Approximate values: calculated results with some random noise added.

For an interstitial O atom at the Si0.5Ge0.5-on-Si(110) interface (0.6 × 10¹⁴ atoms per square centimeter) (remark: the alloy is an ordered stand-in), we find the approximate r2SCAN segregation energy (from the interior of Si0.5Ge0.5) to be about 0.0 eV.
Modelling Cu as an interstitial at the interface of Si0.5Ge0.5 on Si(110) (1.19×10¹⁴ per cm²) (remark: the alloy is an ordered stand-in) with approximate r2SCAN, one finds that the energy relative to the main interface site (as an interstitial, in the interface) is 0.1 eV.
The approximate r2SCAN value of the segregation energy (from the interior of Si) for Se incorporated on Ge or Si sites at the boundary between the Si0.75Ge0.25 layer and the underlying Si(110) (1.19 × 10¹⁴ atoms per square centimeter) (remark: the alloy is an ordered stand-in) is about -0.06 eV.
Approximate r2SCAN transition level above valence band (+4/+2) for Al on Si's site next to Si on N's site in beta-Si3N4 (P63/m) (remark: Al_Si–Si_N(+4) may not be converged): -0.09 eV.
When the Al0.25Ga0.75N/GaN(0001) heterostructure with an interfacial N atom replaced by O (2.85 × 10¹⁴ atoms per square centimeter) is treated with approximate r2SCAN, the energy relative to the main interface site (in place of N, in the sixth atomic layer of GaN) is -0.11 eV.
[approximate r2SCAN+rVV10] The work of separation for Ag(001) on BaO-ended BaZrO3(001) (cubic perovskite structure) (remark: this method failed a lab check: a work of adhesion's change between two substrates) is about 1.02 J/m².
The table lists the approximate r2SCAN unrelaxed work of separation for a CdTa gate electrode on a-HfO2 (remark: a learned potential made the glass) as 0.65 J/m².
Entry for the Ta_Hf-La_Hf associate in monoclinic HfO2: approximate r2SCAN lowest energy found relative to the nearest pair (charge 0, 4.54 Å apart) = 0.40 eV.
System: Ca4P2O (001) covered by MgTe (10-10); functional: approximate r2SCAN+rVV10 with HSE06 band edges; valence offset (film less substrate): -0.53 eV.
The predicted metastable transition level below conduction band (-2/-3) for the H_i-Mg_Zr associate in monoclinic ZrO2, using approximate HSE06, is 1.55 eV.
As for substitutional B on Si site 2 of plane 2, with 4 Si nearest neighbors, in sample 3 of an amorphous Ni0.50Si0.50 contact to Si, the segregation energy from the bulk with approximate HSE06 + spin-orbit coupling comes out at -0.37 eV.
If you need the segregation energy from the bulk for a-Ti0.50(Si,Ge)0.50/Si0.5Ge0.5 interface model 4 with Ga_Ge in plane 5 (site 3, first shell of 1 Ge and 3 Si), approximate HSE06 + spin-orbit coupling gives about -0.54 eV.
If you need the segregation energy (from the interior of In0.25Ga0.75As) for the In0.25Ga0.75As/GaAs(001) heterostructure with an interfacial As atom replaced by N (1.56 × 10¹⁴ atoms per square centimeter), approximate r2SCAN gives 0.05 eV.
Within approximate r2SCAN, the segregation energy at the deepest site for P in Co at 400 K comes to about -1.27 eV.
The predicted hole barrier from the first layer into the second for the InSb0.375As0.625/In0.875Al0.125As0.25Sb0.75 heterojunction, (001) orientation, at the in-plane lattice constant of InP0.3125Sb0.6875 (remark: a layer has next to no gap), using approximate HSE06 + spin-orbit coupling, is about -0.28 eV.
